Surrogate-model predictions

Fm-3m Pd(111) on R-3m RbSmSe2(10-11); estimated r2SCAN+rVV10 (remark: this method failed a lab check: work of separation); interfacial work of separation 1.1 J/m2
Ca$_{3}$SnO(100) (Pm-3m) on top of InI(010) (Cmcm); estimated r2SCAN+rVV10; interfacial work of separation 0.6 J/m2
Cmcm LaRh(010) on P-4m2 AlInAs2(001) [zincblende (100)]; estimated r2SCAN+rVV10 (remark: this method failed a lab check: work of separation); interfacial work of separation 1.9 J/m2
Cu(111) (Fm-3m) on top of KYS$_{2}$(10-14) (R-3m); estimated r2SCAN+rVV10 (remark: this method failed a lab check: work of separation); interfacial work of separation 0.8 J/m2
Pna21 BiInO3(010) on F-43m InP(110); estimated r2SCAN+rVV10; interfacial work of separation 1.3 J/m2
ScPt(110) (Pm-3m) on top of RbLuS$_{2}$(0001) (R-3m); estimated r2SCAN+rVV10 (remark: this method failed a lab check: work of separation); interfacial work of separation 0.3 J/m2
Cr$_{2}$AlC(10-10) (P6$_{3}$/mmc) on top of AuSn(0001) (P6$_{3}$/mmc); estimated r2SCAN+rVV10; interfacial work of separation 1.9 J/m2
TiPtGe(100) (F-43m) on top of PtGeSe(010) (Pca2$_{1}$); estimated r2SCAN+rVV10; interfacial work of separation 2.1 J/m2
Ni(111) on top of W-ended CuAl2-type W$_{2}$B(001); estimated r2SCAN+rVV10 (remark: this method has passed no lab check, and failed one on pairs that react); interfacial work of separation 5.4 J/m2
P-3m1 Er2O2Se(01-11) on Pbcn MgNb2O6(100); estimated r2SCAN+rVV10; interfacial work of separation 0.9 J/m2
AlP(100) (F-43m) on top of MgIn$_{2}$S$_{4}$(100) (Fd-3m); estimated r2SCAN+rVV10; interfacial work of separation 2.4 J/m2
P63/mmc C(0001) on Pnma AlO2H(100); estimated r2SCAN+rVV10 (remark: this method failed a lab check: work of separation); interfacial work of separation 0.3 J/m2
ScS(100) (Fm-3m) on top of KErS$_{2}$(10-14) (R-3m); estimated r2SCAN+rVV10 (remark: this method failed a lab check: work of separation); interfacial work of separation 0.7 J/m2
Cmcm Zr3AlN(010) on P63/mmc Ti2InN(10-10); estimated r2SCAN+rVV10; interfacial work of separation 2.1 J/m2
MnAs(10-10) (P6$_{3}$/mmc) on top of ZnSe(110) (F-43m); estimated r2SCAN+rVV10 (remark: this method failed a lab check: work of separation); interfacial work of separation 0.4 J/m2
ScPt$_{3}$(100) (Pm-3m) on top of Nb(111) (Im-3m); estimated r2SCAN+rVV10; interfacial work of separation 4.6 J/m2
Fm-3m HoTe(100) on Pmn21 Ag3PS4(100); estimated r2SCAN+rVV10 (remark: this method failed a lab check: work of separation); interfacial work of separation 1 J/m2
KMgF$_{3}$(110) (Pm-3m) on top of KLuS$_{2}$(10-14) (R-3m); estimated r2SCAN+rVV10; interfacial work of separation 0.7 J/m2
Ta$_{2}$GaC(0001) (P6$_{3}$/mmc) on top of Hf$_{5}$Ge$_{3}$(10-11) (P6$_{3}$/mcm); estimated r2SCAN+rVV10; interfacial work of separation 3.9 J/m2
Al$_{3}$Sc(111) on top of rock salt-type NbN(001); estimated r2SCAN+rVV10 (remark: this method has passed no lab check, and failed one on pairs that react); interfacial work of separation 1.8 J/m2
Nb$_{3}$S$_{4}$(11-20) (P6$_{3}$/m) on top of InGaN$_{2}$(010) (Pmc2$_{1}$) [wurtzite (10-10)]; estimated r2SCAN+rVV10 (remark: this method failed a lab check: work of separation); interfacial work of separation 1.4 J/m2
Ba$_{2}$ZrS$_{4}$(001) (I4/mmm) on top of Bi$_{12}$GeO$_{20}$(100) (I23); estimated r2SCAN+rVV10; interfacial work of separation 0.7 J/m2
MnGa(001) (P4/mmm) on top of Zr$_{5}$Te$_{4}$(110) (I4/m); estimated r2SCAN+rVV10; interfacial work of separation 1.7 J/m2
CaTi$_{2}$O$_{4}$(010) (Cmcm) on top of La(100) (Fm-3m); estimated r2SCAN+rVV10; interfacial work of separation 2.1 J/m2